Neural-network predictions for real and hypothetical materials (not calculations).

AgVZr$_{2}$ in P4/mmm by ML-DFT (r2SCAN) -> bulk resistivity at room temperature 57 uOhm cm